These calculated values have been blurred a little, so none is exact.

Within the approximate DFT-HSE06 approximation, the (-2/-1) double acceptor level above the valence band for Ga on As's site next to N on As's site in zinc-blende GaAs (F-43m) takes the value 1.20 eV.
Our approximate DFT-HSE06 estimate of the (-1/0) acceptor level above the valence band for a pair made of an oxygen monovacancy and an yttrium substitutional on hafnium in ordered Hf0.5Zr0.5O2 (Pc, No. 7, an ordered alloy) is about 4.2 eV.
Based on approximate DFT-HSE06, the (-2/-1) double acceptor level above the valence band for a pair made of an interstitial fluorine atom and a silicon monovacancy in 4H-silicon carbide (P63mc, No. 186) (remark: v_Si–F_i can rearrange into a lower defect) is estimated at about 2.36 eV.
Our approximate DFT-HSE06 estimate of the (-2/-1) double acceptor level above the valence band for a pair made of a silicon monovacancy and a tin substitutional on silicon in alpha-quartz silicon dioxide (P3221, No. 154) (remark: Sn_Si–v_Si(-1) can rearrange into a lower defect; Sn_Si–v_Si(-2) can rearrange into a lower defect; Sn_Si–v_Si(-2) may not be converged; Sn_Si–v_Si can rearrange into a lower defect) is 4.53 eV.
Our approximate DFT-r2SCAN estimate of the (+1/+2) double donor level above the valence band for a pair made of a nitrogen substitutional on oxygen and a boron substitutional on silicon in α-quartz silicon dioxide (remark: B_Si–N_O(+2) has rearranged away from the named sites; the host may rearrange around B_Si–N_O(+2)) is -0.90 eV.
Estimated (-2/0) transition level above the valence band for a pair made of a magnesium substitutional on boron and a carbon substitutional on boron in h-boron nitride (remark: C_B–Mg_B(-2) has rearranged away from the named sites) (approximate DFT-r2SCAN): about 4.05 eV.
Note that the approximate PBE0 (+1/+2) double donor level above the valence band for a pair made of an aluminum monovacancy and an yttrium substitutional on aluminum in alpha-aluminum oxide (R-3c, No. 167) (remark: Y_Al–v_Al(+2) can rearrange into a lower defect; the host may rearrange around Y_Al–v_Al(+2); Y_Al–v_Al(+1) can rearrange into a lower defect; the host may rearrange around Y_Al–v_Al(+1); Y_Al–v_Al can rearrange into a lower defect) is about 1.09 eV.
Note on a pair made of a zinc monovacancy and a tin substitutional on zinc in zinc(II) oxide: (+1/+2) double donor level above the valence band with approximate PBE0 is 0.5 eV.
The value we adopt for the approximate PBE0 (+3/+4) transition level above the valence band of W on In's site next to interstitial H in InGaZnO4 (P2/m, an ordered alloy) (remark: W_In–H_i(+4) may not be converged) is about 2.08 eV.
We consider a pair made of a tungsten substitutional on hafnium and a fluorine substitutional on oxygen in ordered Hf0.5Zr0.5O2 (Pc, No. 7, an ordered alloy), for which the approximate DFT-r2SCAN (0/+1) donor level above the valence band is about 3.44 eV.
The approximate DFT-r2SCAN prediction for the (-2/-1) double acceptor level above the valence band of a pair made of a zirconium substitutional on aluminum and a chlorine substitutional on oxygen in α-aluminum oxide (R-3c, No. 167) (remark: Cl_O–Zr_Al(-1) has rearranged away from the named sites; the host may rearrange around Cl_O–Zr_Al(-1); Cl_O–Zr_Al(-2) has rearranged away from the named sites; the host may rearrange around Cl_O–Zr_Al(-2)) is 6.96 eV.
